Estimated by a model fitted to DFT

α-CaF2, Ti substituting for Ca next to interstitial Ca by ML-estimated HSE06 -> binding energy associated with Ti_Ca(-1) + Ca_i(0) → Ti_Ca–Ca_i(-1) 1.47 eV
YOF, interstitially diffusing Br, q = -1, rhombohedral by ML-estimated HSE06 -> migration barrier 1.11 eV
crystalline InGaZnO4, with Ga and Zn ordered in rows, Nb on In's site next to interstitial N by ML-HSE06 -> binding energy of the neutral pair 2.14 eV
wurtzite GaN [P63mc], complex of an interstitial Li atom and interstitial O at nearest-neighbour separation by ML-HSE06 -> E_B (neutral) 1.1 eV
bixbyite Sc2O3, Te(i) with charge +4 by ML-r2SCAN -> long-range migration barrier 2.14 eV
β-Ga2O3, complex of substitutional Cl on the O sublattice and a Mo_Ga substitution by surrogate HSE06 (remark: shallow levels aren't counted) -> position of the +3/+2 level above the VBM 1.59 eV
orthorhombic NiSi, mobile interstitial F by ML-estimated r2SCAN -> migration barrier 0.54 eV
m-ZrO2, nearest-neighbour configuration of As substituting for Zr and the F_i defect by estimated HSE06 -> binding energy of the pair in charge state -4 -0.16 eV
HfO2 [Pca21], substitutional W on the Hf sublattice paired with W substituting for Hf by ML-HSE06 (remark: shallow levels aren't counted) -> ε(-4/-6) above the valence band maximum 5.55 eV
SiC [F-43m], vacancy-mediated Au_Si (V_Si partner), q = +1, 3C by surrogate HSE06 -> migration barrier 4.76 eV
diamond-cubic Ge [Fd-3m], Al atom occupying a Ge site paired with an extra, interstitial Mn atom by ML-predicted HSE06 -> fixed-charge binding energy (q = 0) 0.62 eV
bixbyite Y2O3, Al on Y's site next to La on Y's site by ML-predicted HSE06 (remark: shallow levels aren't counted) -> transition level above valence band (+1/0) 0.89 eV
2H-WS2 [P63/mmc], Si on S's site next to interstitial C by estimated HSE06 (remark: shallow levels aren't counted) -> ε(+1/0) referenced to the valence band edge 0.19 eV
bixbyite In2O3, Na_In-Si_In complex by ML-HSE06 -> energy released by the reaction Na_In(-1) + Si_In(+1) → Na_In–Si_In(0) 1.15 eV
theta-Al2O3, N_O substitution paired with interstitial F by surrogate HSE06 (remark: shallow levels aren't counted) -> transition level above valence band (+4/+2) 0.1 eV
rutile GeO2 [P42/mnm], complex of a Si_Ge substitution and a Sn_Ge substitution by ML-estimated HSE06 -> binding energy for E_F pinned at the valence band's top 0.04 eV
TiO2, Zn_Ti bound to a nearest-neighbour Ti vacancy with charge -6, anatase by estimated r2SCAN -> migration enthalpy 2.08 eV
wurtzite ZnO, substitutional Ti on the Zn site paired with As at a site normally held by O at nearest-neighbour distance by surrogate HSE06 (remark: shallow levels aren't counted) -> E(+2/+1) − E_VBM 0.44 eV
antiferrodistortive strontium titanium oxide, vanadium interstitial complexed with Ca on the Sr site by surrogate DFT-HSE06 -> binding energy (positive if they attract) (between neutral defects) 0.06 eV
diamond cubic Si [Fd-3m], 1NN complex of a vacant Si site with a single Cu interstitial by estimated HSE06 -> binding energy for E_F pinned at the conduction band's bottom 1.92 eV
beta-Si3N4 [P63/m], S on N's site next to Zn on Si's site by ML-predicted HSE06 -> binding energy (Fermi level at the valence band's top) 1.36 eV
hexagonal La2O3 [P-3m1], complex of P substituting for La and one I atom in place of a host O atom at nearest-neighbour separation by ML-HSE06 -> fixed-charge binding energy (q = -3) 2.09 eV
ZnTe, mobile interstitial Mg in the +2 charge state, zinc-blende by surrogate r2SCAN -> long-range migration barrier 0.75 eV
BN [F-43m], P at a N site beside a Mg_B substitution by ML-HSE06 -> binding energy of the neutral pair 0.75 eV